Properties predicted by machine learning for materials that may not exist:

ML-r2SCAN+rVV10 with HSE06 band edges run on Pm-3m ScAl3(111) on Fm-3m NaBr(100), fit 2 (remark: this method failed a lab check) finished: n-type barrier height = 1.94 eV
ML-r2SCAN+rVV10 with HSE06 band edges run on cubic titanium nitride (100)/cubic hafnium oxide (110) interface (remark: this method failed a lab check) finished: n-type barrier height = 1.35 eV
ML-r2SCAN+rVV10 with HSE06 band edges run on orthorhombic gallium(111)/triclinic In4Sn3O12(001) interface, coincidence cell 2 (remark: this method failed a lab check) finished: n-type barrier height = -0.41 eV
ML-r2SCAN+rVV10 with HSE06 band edges run on tetragonal titanium trialuminide (112)/hexagonal sodium arsenide (0001) interface (remark: this method failed a lab check) finished: n-type barrier height = -0.22 eV
ML-r2SCAN+rVV10 with HSE06 band edges run on tetragonal tantalum dioxide (101)/monoclinic Lu2WO6(001) interface (remark: this method failed a lab check) finished: n-type barrier height = 0.56 eV
ML-r2SCAN+rVV10 with HSE06 band edges run on P63/mmc Pt2Si3(0001) on P21/m Bi2In4S9(001) (remark: this method failed a lab check) finished: n-type barrier height = 0.47 eV
ML-r2SCAN+rVV10 with HSE06 band edges run on hexagonal ruthenium(10-10)/tetragonal RuIn3(001) interface (remark: this method failed a lab check) finished: n-type barrier height = 0.29 eV
ML-r2SCAN+rVV10 with HSE06 band edges run on R-3m Sb(0001) on P2/c Lu2WO6(001) (remark: this method failed a lab check) finished: n-type barrier height = 0.97 eV
ML-r2SCAN+rVV10 with HSE06 band edges run on P63/mmc Ti(0001) on Fm-3m NaI(100) (remark: this method failed a lab check) finished: n-type barrier height = 0.53 eV
ML-r2SCAN+rVV10 with HSE06 band edges run on cubic ZrRu(110)/hexagonal Ca5P3O12F(0001) interface (remark: this method failed a lab check) finished: n-type barrier height = 2.71 eV
ML-r2SCAN+rVV10 with HSE06 band edges run on tetragonal niobium phosphide (101)/orthorhombic aluminum tantalate (010) interface (remark: this method failed a lab check) finished: n-type barrier height = 1.07 eV
ML-r2SCAN+rVV10 with HSE06 band edges run on cubic cobalt(111)/rhombohedral IGZO(11-20) interface (remark: this method failed a lab check) finished: n-type barrier height = 0.19 eV
ML-r2SCAN+rVV10 with HSE06 band edges run on cubic silver(100)/rhombohedral NaInSe2(10-14) interface (remark: this method failed a lab check) finished: n-type barrier height = 0.11 eV
ML-r2SCAN+rVV10 with HSE06 band edges run on Pm-3m YAg(110) on P-3m1 BaMg2Bi2(0001) (remark: this method failed a lab check) finished: n-type barrier height = 0.26 eV
ML-r2SCAN+rVV10 with HSE06 band edges run on cubic bismuth iridate (111)/rhombohedral calcium stannate (0001) interface (remark: this method failed a lab check) finished: n-type barrier height = 1.13 eV
ML-r2SCAN+rVV10 with HSE06 band edges run on hexagonal tungsten mononitride (10-10)/orthorhombic cobalt sulfarsenide (010) interface (remark: this method failed a lab check) finished: n-type barrier height = 0.56 eV